Properties predicted by machine learning for materials that may not exist:

With ML-r²SCAN+rVV10 with HSE06 band edges, we obtain for W(110) on Bi2O3(−101) (bismite structure) an n-type barrier height of 1.27 eV.